A machine-learned model estimated all of the following values to approximate the stated functional; they are not calculations or measurements. Some random noise has been added.

Note on the 1NN complex of a vacant Ge site with S substituting for O in GeO2 (P42/mnm): pairing energy (isolated neutral defects minus neutral pair, positive if bound) with ML-estimated HSE06 is about 6.9 eV.
Modelling interstitial Ni at the boundary between SiGe(001) and a film of ScGe (CrB type) (remark: an idealized interface) with ML-estimated r2SCAN, one finds that the interface segregation energy is -0.6 eV.
[ML-estimated HSE06] The interstitial binding energy (relative to the existing neutral cluster and a distant neutral interstitial, positive if bound) for silicon containing one O atom in an interstitial position attached to the dopant-decorated vacancy InV is about 1.7 eV.
For the segregation energy (best interface site versus semiconductor bulk, negative values favour pile-up) of the H_i defect at the buried interface of Sc5Sn3-covered Si(001) (remark: an idealized interface), ML-estimated r2SCAN yields -2.24 eV.
The ML-estimated HSE06 functional places the binding energy (cost of moving the two defects far apart, all species neutral) for interstitial Co and an interstitial Na atom on neighbouring sites in Ge at 1.19 eV.
ML-estimated HSE06 | bulk hexagonal BN with Zr on the B sublattice sitting right next to substitutional F on the N site (remark: all defects neutral) | defect-defect binding energy | about 4.38 eV
The predicted relaxed work of separation (cost per unit area of detaching the film, with the impurity on the more favourable face) for CuAu(101) on anti-CdI2-type Ta2C(01-11) with Cl at 13.4 atoms per nm² trapped beneath the film (remark: not checked against measurements), using ML-estimated r2SCAN, is 1.23 J/m².
As for Sn substituting for Ge at the amorphous Ti0.8Zr0.2O2/Ge(001) interface (remark: an idealized interface; a learned potential made the glass), the interfacial segregation energy (energy at the preferred interface site, taking the semiconductor interior as zero) with ML-estimated r2SCAN comes out at -0.3 eV.
At the ML-estimated r2SCAN level, the best-site segregation energy for one Pd atom in an interstitial position at the junction of YH2 and Si(001) (remark: an idealized interface) is -1.3 eV.
